formula & space group & functional & result \\
\hline
AlV4CrFe2F12 & P3 & ML-r2SCAN+U shifted to the HSE06 gap & refractive index along the c axis at 589 nm 1.8 \\
ZrTcPt$_{13}$ & P4/mmm, #123 & ML-DFT (r2SCAN) & CIELAB lightness L* 86 \\